CaCdIn4Se8 (Cccm), Li on Ca's site; ML-r2SCAN with HSE06 band edges (remark: further charges may be stable); trap level E_t − E_v (0/−) 0.31 eV
In2O5Sr2 (Pbcm), W_{Sr} center; ML-r2SCAN with HSE06 band edges (remark: further charges may be stable); trap level E_t − E_v (0/−) 3.09 eV
ordered Mg0.75Hg0.25Te (P-43m), V_{Mg} center; ML-DD-RSH-CAM (remark: further charges may be stable); trap level E_t − E_v (0/−) 1.07 eV
WSe2 (tungsten(IV) selenide) (R3m), V_{W} center; ML-HSE06 hybrid DFT (remark: further charges may be stable); trap level E_t − E_v (0/−) 0.44 eV
Ca2MoSe3 (P-1), V_{Mo} center; ML-r2SCAN with HSE06 band edges (remark: further charges may be stable); trap level E_t − E_v (0/−) 0.64 eV
GaNbO6Sr2 (I4/m), Mg_{Sr} center; ML-DD-RSH-CAM (remark: further charges may be stable); trap level E_t − E_v (0/−) 5.16 eV
PNH2 (Cmc21), N vacancy; ML-DD-RSH-CAM (remark: further charges may be stable); trap level E_t − E_v (0/−) 4.26 eV
Ba3Ge4P6 (P21/m), P vacancy; ML-r2SCAN with HSE06 band edges (remark: further charges may be stable); trap level E_t − E_v (0/−) 0.74 eV
Mg3MoN4 (Pmn21), Li_{Mg} center; ML-r2SCAN with HSE06 band edges (remark: further charges may be stable); trap level E_t − E_v (0/−) 0.70 eV
Be2N2Sr (I4/mcm), Li_{Sr} center; ML-DD-RSH-CAM (remark: further charges may be stable); trap level E_t − E_v (0/−) 0.93 eV
La4N2O3 (Pmn21), interstitial N; ML-DD-RSH-CAM (remark: further charges may be stable); trap level E_t − E_v (0/−) 1.91 eV
AuLaO3Sr (Cmcm), Li_{Sr} center; ML-HSE06 hybrid DFT (remark: further charges may be stable); trap level E_t − E_v (0/−) 0.57 eV
Ge2S6Te (P21), N_{Te} center; ML-HSE06 hybrid DFT (remark: further charges may be stable); trap level E_t − E_v (0/−) 0.95 eV
Be3CdSe4 (R3m), V_{Se} center; ML-DD-RSH-CAM (remark: further charges may be stable); trap level E_t − E_v (0/−) 2.68 eV
Si2N2O (disilicon dinitride oxide) (Cmc21), Ge_{Si} center; ML-r2SCAN meta-GGA (remark: further charges may be stable); trap level E_t − E_v (0/−) 5.41 eV
CaSiSr (Pnma), V_{Ca} center; ML-r2SCAN with HSE06 band edges (remark: further charges may be stable); trap level E_t − E_v (0/−) 0.10 eV